Crystal; Symmetry; Functional; ħω_p (intraband, unscreened) [eV]
LaMg2Pd9; P4/mmm; ML-r2SCAN; 3.82
orthorhombic Ca3La; Cmcm; ML-r2SCAN; 1.86